Machine-learning estimates for possibly hypothetical materials:

formula & space group & case & theory & remark & result \\
\hline
Ca5TaZn2Ge2N9 & P21 & neutral Zn vacancy, Zn-rich & ML-r²SCAN & - & ΔEf 3.7 eV \\
Na2Li4Ti3Mo6O18 & P21/c & - & ML-r²SCAN & - & estimated band-gap energy 0.7 eV \\
amorphous C95Hf5 oxynitride with 34% N & - & - & ML-r2SCAN with HSE06's shift & a learned potential made the glass; this method failed a lab check & estimated Tauc gap 3.7 eV \\
P21/m Bi2In4S9(100)/P42/mnm SnO2(101) heterointerface & - & - & ML-r2SCAN+rVV10 with HSE06 band edges & - & valence band lineup (Bi2In4S9 measured from SnO2) 1.4 eV \\